| Formula | Space group | Case | Theory | Remark | Result |
|---|---|---|---|---|---|
| Pb$_3$GeO$_5$ | P2$_1$ | Sb replacing Ge, at the chemical potential limit most favorable to the defect | ML-r2SCAN with HSE06 band edges | further charges may be stable | formation energy with Fermi level in mid gap 0.67 eV |
| BAs(110) (F$\bar{4}$3m) on a TiO$_2$(110) (P4$_2$/mnm) substrate | - | - | ML-r2SCAN+rVV10 with HSE06 band edges | - | valence offset (film less substrate) 2.65 eV |
| Y$_8$WCS$_2$N$_2$O$_2$ | I4mm | - | ML-r²SCAN | - | formation energy -1.90 eV/atom |
| Pt(001) deposited on LiNbO$_3$(11$\bar{2}$0) | - | - | ML-r2SCAN+rVV10 | this method failed a lab check | work of separation 1.17 J/m² |